# Approximate values from a learned model for known or invented materials

Compound	Space group	Case	Theory	Remark	Result
a-Ge₁₉As₈₁	-	-	an ML model of a learned potential	-	ρ 4.6 g cm⁻³
monolayer palladium disulfide on an iridium(110) electrode	-	-	ML-r²SCAN+rVV10 with HSE06 band edges	this method failed a lab check	n-type barrier height 0.8 eV
hexagonal Ta₅AuC₄	P6₃/mmc, #194	-	ML-DFT-PBEsol	-	bulk modulus B0 287 GPa
fcc cobalt(100) contact on KErS₂(0001)	-	-	ML-r²SCAN+rVV10 with HSE06 band edges	this method failed a lab check; 4f levels left out	n-type barrier height 2.9 eV
monoclinic Sr₃Ga₃Sn₄Bi₃Se₂S₁₈	P2₁/m, #11	-	ML-r²SCAN+rVV10	-	modulus of elasticity in shear 23 GPa
InSiRh6	P4/mmm	-	ML-DFT-r2SCAN	-	predicted electronic band gap 0.0 eV
orthorhombic BaAg₂SiO₄	I222, #23	-	ML-DFT-r2SCAN	-	modulus of elasticity in shear 29 GPa
orthorhombic Lu₆Pd₅	Immm, #71	(001) facet	ML-r²SCAN+rVV10	-	work function 3.2 eV
trigonal PdPtNi	P3̄m1, #164	(0001) facet	ML-DFT-r2SCAN	-	surface energy per unit area 1.2 J/m2
Fe₇₆Co₁₆Ta₈ metallic glass	-	-	ML-DFT-r2SCAN	a learned potential made the glass	ρ 8.9 g cm⁻³
GdSi on 6H-SiC(000-1)	-	-	ML-DFT-r2SCAN	-	interface energy 2.0 J/m2
YGa₆/6H-SiC(0001) Schottky junction	-	-	ML-r²SCAN with HSE06 band edges	this method failed a lab check	n-type barrier height 0.9 eV
trigonal Ra₃(AsO₄)₂	P3̄, #147	-	ML-DFT-r2SCAN	-	bulk modulus B0 58 GPa
hexagonal LuTaN₂	P6₃/mmc, #194	-	ML-DFT-r2SCAN	-	average linear thermal expansivity at T = 300 K 5 ppm/K
monoclinic Sr₂GaRuO₆	C2/m, #12	V_O×, O-rich growth conditions	ML-DFT-r2SCAN	-	ΔEf 3.7 eV
amorphous 63.9Ga₂O₃–19.7TiO₂–16.4SiO₂ (mol%)	-	-	ML-DFT-r2SCAN	a learned potential made the glass	DC dielectric constant 11